Throughout this document, values are a machine-learned model's estimates of what the named functional would produce, not calculations or measurements. Some random noise has been added.

What does estimated r2SCAN meta-GGA give for the separation energy per unit area (after relaxation, impurity kept on the side that minimizes the energy) of the RuAl(110)/NiGe(011) junction incorporating N at a coverage of 2/3 ML (remark: not checked against measurements)? 1.2 J/m^2.
The entry for a nearest-neighbor Mn_i–Ag_i pair in zinc-blende Si0.5Ge0.5 (chemically ordered alloy) records the estimated HSE06 hybrid DFT complex binding energy for neutral defects (positive if bound) as 0.2 eV.
The E$_{bind}$ (neutral pair from neutral constituents, positive = bound) for B on Ge's site next to interstitial Na in diamond-cubic Ge (Fd-3m), according to estimated HSE06 hybrid DFT, is 1.2 eV.
Estimated HSE06 hybrid DFT E_bind (neutral defects, isolated defects minus complex) for Bi on the O site next to Nb on the Y site (Bi(O)–Nb(Y)) in cubic Y₂O₃ (Ia3̄): 3.3 eV.
Within the estimated HSE06 hybrid DFT approximation, the E_bind for neutral defects (positive means attraction) for Mg on Ge's site next to Sr on Si's site in zinc-blende SiGe (F-43m, an ordered alloy) takes the value about 2.6 eV.
The short answer is that the estimated r2SCAN meta-GGA dopant segregation energy for In occupying one Si site sitting between the VPt₂ film and the Si(110) surface (remark: an idealized interface) is -1.77 eV.
The predicted binding energy (positive if they attract) (between neutral defects) for a substitutional Al impurity at the Y site adjacent to the Sc interstitial in cubic yttrium oxide, using estimated HSE06 hybrid DFT, is 2.13 eV.
We report the estimated r2SCAN meta-GGA separation energy per unit area (after relaxation, impurity kept on the side that minimizes the energy) for the Cu(001)/4H-type SiC(11-20) interface with S at a dose of 1.3e15 cm^-2 (remark: not checked against measurements) as about 1.60 J/m^2.
Checked the estimated HSE06 hybrid DFT binding energy for neutral defects (positive = bound) for the Cu_Ge–Au_Si complex in zincblende SiGe (#216, alloy in an ordered configuration) and got 0.54 eV.
For W on Ge's site next to interstitial Ta in diamond-cubic Ge (Fd-3m), the estimated HSE06 hybrid DFT binding energy (positive if they attract) (between neutral defects) is 2.2 eV.
The estimated HSE06 hybrid DFT Eb for neutral pair from neutral constituents (positive means attraction) for a pair made of the oxygen vacancy and substitutional rhenium on the hafnium site in m-HfO2 is about 2.8 eV.
Estimated HSE06 hybrid DFT | Cr on Si's site next to N on Si's site in diamond cubic Si (Fd-3m) | E_b (neutral defects, > 0 is attractive) | 2.4 eV
For the S interstitial where NiGe (MnP type) meets SiGe(001) (remark: an idealized interface), the estimated r2SCAN meta-GGA minimum segregation energy (interface minus semiconductor interior, at the most favourable site) is about -3.04 eV.
For reference, the estimated r²SCAN+rVV10 work of separation for the Mo(110)/TaN-terminated Ta₂N(10-11) boundary decorated with an amount of S equivalent to 3/4 ML (remark: this method has passed no lab check, and failed one on pairs that react) is 1.6 J/m^2.
When the interface between Ag(001) and TiN(110) containing 6.6e14 atoms/cm² of Zr (remark: this method has passed no lab check, and failed one on pairs that react) is treated with estimated r²SCAN+rVV10, the interfacial work of separation is 2.8 J/m^2.
Next is Be at a site normally held by Si at the interface of SiGe(110) with an overlayer of Li (remark: an idealized interface), where estimated r2SCAN meta-GGA puts the energy of segregation (dopant at the optimal interface site minus dopant in the semiconductor) at about -0.8 eV.
For the energy of segregation (dopant at the optimal interface site minus dopant in the semiconductor) for the ZrGe₂ (C49)/SiGe(001) heterointerface hosting a single N interstitial (remark: an idealized interface), the estimated r2SCAN meta-GGA value is about -1.96 eV.
